crystal & symmetry & case & functional & remark & result \\
\hline
Be$_{9}$Sn$_{3}$Ge$_{3}$Sb$_{12}$P$_{2}$ & I-4, #82 & (110) slab, from the bulk band edges & ML-HSE06 & - & ionization energy 4.85 eV \\
Rb2Bi4O11 & C2/m & Bi vacancy, in the growth that favours it most & ML-r²SCAN with HSE06 band edges & further charges may be stable & E$_{form}$ (E$_{F}$ at midgap) 3.67 eV \\
a-SiO$_{2}$/a-HfO$_{2}$ interface with Ba–Po oxide interlayer (cation ratio 75:25) & - & - & ML-r²SCAN & a learned potential made the glass; this method failed a lab check; the HfO2 is largely crystalline & Vth change -1.342 V \\
Cs$_{2}$Sr$_{6}$Ga$_{3}$Bi$_{2}$Te$_{15}$As$_{3}$ & P2$_{1}$/c, #14 & - & ML-HSE06 & - & predicted band-gap energy 1.40 eV \\